# Neural-network predictions (not first-principles results)

Compound	Symmetry	Functional	Hole mass [m_e]
ZrC$_2$S$_6$	P4$_2$/m	ML-r²SCAN	1.4